# A fitted model's guesses for known or invented materials

We ran ML-DFT-r2SCAN on O2 Po1 in Ima2, #46 and found that its phonon free energy F_ph(200 K) is 34.1 meV atom⁻¹.

We ran ML-r²SCAN+rVV10 on Fe1 S2 Tb6 in P6̄2m, #189 and found that its phonon free energy F_ph(200 K) is -9.4 meV atom⁻¹.